Machine-learning estimates, not calculations

Formula  Space group  Case  Method  Remark  Result
4H-SiC  -  V_Si defect with Pt at a site normally held by C as its nearest neighbour  estimated HSE06  shallow levels aren't counted  energy of the +2/+1 transition above the valence band top 0.7 eV
rhombohedral LaAlO3  -  nearest-neighbour configuration of a single Mg atom replacing Al and one Be atom in an interstitial position  surrogate HSE06  shallow levels aren't counted  +2/+1 thermodynamic level (from VBM) 0.03 eV
wurtzite AlN  -  extra, interstitial nitrogen atom beside a lithium atom occupying an aluminum site  ML-predicted HSE06  shallow levels aren't counted  ε(+1/0) referenced to the valence band edge 1.43 eV
HfZrO4  Pc  nearest-neighbor pair of a Li atom at an interstitial site and an Al_Hf substitution, an ordered alloy  estimated HSE06  shallow levels aren't counted  ε(0/-1) above the valence band maximum 5.51 eV
zincite (ZnO)  -  Nb on Zn's site next to interstitial Zn  estimated HSE06  shallow levels aren't counted  transition level above valence band (+3/+2) 1.95 eV
bixbyite Sc2O3  -  B_Sc substitution next to substitutional Sr on the Sc sublattice  ML-predicted HSE06  shallow levels aren't counted  thermodynamic +1/0 level above the valence band 0.85 eV
bixbyite Y2O3  -  Zn in place of one Y atom beside Sn on the Y site  surrogate HSE06  shallow levels aren't counted  energy of the +1/0 transition above the valence band top 0.96 eV
monoclinic ZrO2  P21/c  first-neighbour pair formed by Cr at an interstitial site and the B_Zr substitutional defect  ML-estimated HSE06  shallow levels aren't counted  transition level above valence band (+2/+1) 2.26 eV
zinc-blende GaP  F-43m  1NN complex of Ca occupying one Ga site with Mg substituting for Ga  ML-predicted HSE06  shallow levels aren't counted  ε(0/-1) − E_V 0.09 eV
α-quartz SiO2  -  Zn-on-Si substitution and the N interstitial side by side  surrogate HSE06  shallow levels aren't counted  transition level for 0/-1 relative to the VBM 2.62 eV
2H-MoS2  P63/mmc  C at a site normally held by S as a nearest neighbour of B substituting for Mo  surrogate HSE06  shallow levels aren't counted  ε(+1/0) − E_V 0.09 eV
ZrSiO4  I41/amd  Sr occupying one Zr site directly beside a single N interstitial  ML-estimated HSE06  shallow levels aren't counted  +3/+2 ionization level above the VBM 0.14 eV
ferroelectric orthorhombic HfO2  -  substitutional scandium on the hafnium sublattice beside substitutional boron on the hafnium sublattice  surrogate HSE06  shallow levels aren't counted  transition level above valence band (+1/0) 0.85 eV
diamond-cubic Ge  Fd-3m  nearest-neighbor pair of antimony replacing a germanium atom and a carbon atom occupying a germanium site  ML-HSE06  shallow levels aren't counted  location of ε(0/-1) above the valence band edge 0.67 eV
wurtzite GaN  -  nearest-neighbour configuration of the C-on-N substitution and an extra N atom between lattice sites  ML-predicted HSE06  shallow levels aren't counted  E(0/-1) − E_VBM 2.98 eV
periclase (MgO)  -  substitutional N on the O site in the first coordination shell of one C atom in place of a host O atom  surrogate HSE06  shallow levels aren't counted  ε(-2/-3) above the valence band maximum 4.76 eV
zinc-blende GaAs  -  vacant As site beside a Ca_Ga substitution  ML-predicted HSE06  shallow levels aren't counted  location of ε(0/-2) above the valence band edge 1.07 eV
antiferrodistortive SrTiO3  -  substitutional Na on the Ti site paired with the Si-on-O substitution at nearest-neighbour distance  estimated HSE06  shallow levels aren't counted  location of ε(+1/-1) above the valence band edge 2.52 eV
β-Ga2O3  -  W on the Ga site beside S substituting for O  ML-predicted HSE06  shallow levels aren't counted  +7/+5 charge-state transition energy above the VBM 0.55 eV
SiGe, ordered as zinc blende (the real alloy is random)  -  single F interstitial and a single Sn atom replacing Si side by side  ML-HSE06  shallow levels aren't counted  +1/-1 level relative to the VBM 0.34 eV
zinc-blende AlAs  F-43m  Ga_Al substitution next to interstitial As  surrogate HSE06  shallow levels aren't counted  (0/-1) level measured from the valence band maximum 1.15 eV
fluorite CeO2  -  C occupying one Ce site paired with K occupying one Ce site at nearest-neighbour distance  ML-estimated HSE06  shallow levels aren't counted  transition level for -1/-3 relative to the VBM 1.47 eV
anatase TiO2  I41/amd  single W atom replacing Ti as a nearest neighbour of substitutional Zn on the Ti site  ML-HSE06  shallow levels aren't counted  energy of the +2/0 transition above the valence band top 0.96 eV
cubic InP  F-43m  one O atom in an interstitial position paired with C substituting for P at nearest-neighbour distance  ML-predicted HSE06  shallow levels aren't counted  +2/-1 level, VBM-referenced 0.1 eV